Learned estimates of DFT results for known or invented materials.

| Compound | Symmetry | Case | Theory | Remark | Result |
|---|---|---|---|---|---|
| junction between β-AlGaO3 and β-Al0.75In0.25GaO3, coherently strained to (010)-oriented β-Al0.5Ga1.5O3 | - | - | an ML model of a dielectric-dependent hybrid + SOC | this method failed a lab check | valence band lineup (first layer measured from the second layer) 0.0 eV |
| amorphous Sc62N38 at 2.738 g/cm³ | - | - | ML-r2SCAN+rVV10 | a learned potential made the glass | formation energy E_f -1.4 eV atom⁻¹ |
| quartz-type GeO2 (0001) with a W (110) overlayer | - | - | ML-r2SCAN+rVV10 with HSE06 band edges | - | electron Schottky barrier 0.8 eV |
| amorphous (ZrO2)0.75(TiO2)0.25 | - | - | ML-r2SCAN+rVV10 | a learned potential made the glass | material density 5.2 g/cc |
| amorphous Si0.68Sc0.32O0.92N0.613 | - | - | an ML model of a learned potential | - | mass density ρm 3.0 g/cc |
| tetragonal Hf5Lu10Ru21Sb9 | I4/mmm | - | ML-r2SCAN | - | shear modulus G 91 GPa |
| monoclinic AuK4NaP2 | P2_1/c | (010)-oriented surface, from the bulk band edges | ML-HSE06 | - | ionization potential (IP) 2.2 eV |
| orthorhombic S4Sc2Zn | Pnma | - | ML-r2SCAN | - | low-frequency dielectric constant 16 |
| cubic Ba2NdO6Ru | Fm-3m | - | ML-r2SCAN | - | effective hole mass 2.6 m_e |
| Au (100)/ZnPtF6 (01-12) Schottky contact | - | - | ML-r2SCAN+rVV10 with HSE06 band edges | this method failed a lab check | electron Schottky barrier 0.5 eV |
| LaYGa2O6 | P31m | - | ML-r2SCAN | - | electron effective mass 0.4 m_e |
| HfMo2/Ge (100) stack | - | - | ML-r2SCAN with HSE06 band edges | this method failed a lab check | electron Schottky barrier 0.4 eV |